ML-r²SCAN+rVV10 gives NaScI4 (space group No. 12) an average electron effective mass of 1.73 m₀.

ML-DFT-r2SCAN gives BiRuO4 (space group P21/c) (remark: without LO-TO splitting) an ω_max(Γ) of 705 cm-1.

ML-DFT-r2SCAN gives the GaP (001)–CoSn2 interface a specific interface energy γ_i of 0.78 J/m².

ML-r²SCAN+rVV10 gives a bilayer of Mg2Tl2Se5 (remark: this method failed a lab check) a separation work of 0.284 J/m².

ML-r²SCAN+rVV10 with HSE06 band edges predicts that Br on Se's site in AgCuCdSiSe4 (space group I-4) (in the growth that favours it most) (remark: further charges may be stable) has an energy of defect formation with the Fermi level at the gap centre of 0.84 eV.

ML-DFT-r2SCAN predicts that Zr in Au at 700 K has a GB segregation free energy of -0.19 eV.

ML-DFT-r2SCAN predicts that ZnRuIr3 (space group C2/m) has a Drude plasma frequency of 4.32 eV.

ML-DFT-r2SCAN predicts that AlPSeO3 (space group No. 1) (remark: without LO-TO splitting) has an ω_max(Γ) of 1082 cm-1.